# Estimates from a network trained on simulations for possibly hypothetical materials (not simulated directly)

[ML-r2SCAN meta-GGA] Ni2Ga3 in contact with Si(110), with interfacial W: interfacial energy = 1.06 J/m2
[ML-r2SCAN+rVV10 with HSE06 band edges] FrLi5(BO3)2 in C2/c, N_{O} (remark: further charges may be stable): (1+/0) CTL above the VBM = 0.33 eV
[ML-r2SCAN+rVV10] tetragonal FeNi(101)/tetragonal In(101) (remark: this method failed a lab check): work of separation = 2.41 J/m2
[ML-r2SCAN meta-GGA] Na3Ba2SbO6 in R3m: G = 34.5 GPa
[ML-HSE06+SOC] In0.6875Ga0.3125As/Al0.25Ga0.75As0.6875Sb0.3125 heterostructure on a (001) Al0.75Ga0.25As substrate (remark: this method failed a lab check): valence-band offset (In0.6875Ga0.3125As minus Al0.25Ga0.75As0.6875Sb0.3125) = -0.11 eV
[ML-r2SCAN+rVV10] cubic CdS(110)/orthorhombic Ca3SiO(110) (remark: this method failed a lab check): work of separation = 1.65 J/m2
[ML-r2SCAN meta-GGA] Ti7Ni9 in Pm-3m: plasma frequency = 3.39 eV
[ML-HSE06 hybrid DFT] SiO2-MgO-Y2O3 glass (molar ratio 48.3:39.3:12.4) (remark: a learned potential made the glass): estimated band gap including tail states = 5.52 eV
[ML-r2SCAN meta-GGA] BeCu2O3 (101) surface in Cmmm, from the bulk band edges: IP = 5.45 eV
[ML-r2SCAN+U] Ga2SrO4 in I41/a, (110) surface: IP = 5.47 eV
[ML-r2SCAN+rVV10 with HSE06 band edges] Pb(111) deposited on YAlO3(100): Schottky barrier Φn = 3.14 eV
[ML-r2SCAN meta-GGA] Pd2BeGeSe4 in I-4, neutral v_{Se}, selenium-rich environment: defect formation enthalpy ΔHf = 1.64 eV